Estimated by a model fitted to DFT

Q: What does ML-predicted HSE give for a Ni interstitial defect neighboring a vanadium interstitial defect in β-Ga2O3 (C2/m, monoclinic) (remark: shallow levels aren't counted)?
A: The (4+/3+) transition level above the valence band is 1.88 eV.

Task: estimate the estimated HSE06 result for C occupying one O site directly beside a vacancy on the Zr sublattice in zircon-type ZrSiO4.
Answer: reaction energy gain for C_O(+2) + v_Zr(-4) → C_O–v_Zr(-2) 4.44 eV

Task: estimate the ML-HSE06 result for Zn on the Si site next to an extra, interstitial Cl atom in hafnon, HfSiO4.
Answer: complex binding energy for total charge +2 1.14 eV

Task: estimate the ML-estimated HSE06 result for the +2 state of Ca_Ga with a neighbouring V_Ga in GaSb (zinc-blende).
Answer: migration enthalpy 1.84 eV

Q: What does surrogate HSE06 give for the interstitial Ru atom with charge +1 in SiC (F-43m) (3C)?
A: The energy barrier for diffusion (excluding formation) is 2.29 eV.

Task: estimate the ML-predicted HSE06 result for a complex of arsenic replacing a silicon atom and magnesium substituting for silicon in c-Si.
Answer: binding energy, neutral complex from neutral partners 1.91 eV

Task: estimate the ML-predicted HSE06 result for the P_O-Se_O complex in wurtzite ZnO (remark: shallow levels aren't counted).
Answer: location of ε(+2/+1) above the valence band edge 0.56 eV

Task: estimate the estimated HSE06 result for a single Be atom replacing Zn as a nearest neighbour of a single Zn vacancy in crystalline InGaZnO4, with Ga and Zn ordered in rows.
Answer: energy released by the reaction Be_Zn(0) + v_Zn(-1) → Be_Zn–v_Zn(-1) 0.4 eV

Task: estimate the estimated r2SCAN result for N migration by the vacancy mechanism in GaP (F-43m) (zinc-blende, on P's site, paired with a vacancy of P, charge +1).
Answer: long-range migration barrier 2.76 eV

Q: What does surrogate HSE06 give for the Al_C-F_i complex in C (Fd-3m)?
A: The binding energy for all-neutral constituents is 3.03 eV.

Q: What does estimated r2SCAN give for Sb on the Au site paired with a Au vacancy in fcc Au?
A: The diffusion barrier is 0.79 eV.

Task: estimate the surrogate HSE06 result for the Re-on-In substitution immediately neighbouring Zn at a site normally held by In in bixbyite In2O3.
Answer: binding energy (positive if they attract) (Re_In(+2) + Zn_In(-1) → Re_In–Zn_In(+1)) 0.98 eV

Task: estimate the ML-r2SCAN result for substitutional Ti on the Zn sublattice diffusing with a Zn vacancy carrying total charge 0 in ZnTe (F-43m) (zinc-blende).
Answer: hopping barrier for long-range diffusion 1.52 eV

Q: What does surrogate HSE06 give for Sn on Ga's site next to interstitial O in wurtzite GaN (remark: shallow levels aren't counted)?
A: The transition level below conduction band (+1/-1) is 1.14 eV.

Task: estimate the estimated HSE06 result for a nearest-neighbor pair of Zn substituting for Mg and Sc at a Mg site in rock-salt MgO (remark: shallow levels aren't counted).
Answer: ε(0/-1) referenced to the valence band edge 6.3 eV

Task: estimate the ML-estimated HSE06 result for a vacancy of O next to interstitial Fe in HfZrO4 (Pc) (an ordered alloy).
Answer: binding energy (positive if they attract) (v_O(-2) + Fe_i(0) → v_O–Fe_i(-2)) 1.31 eV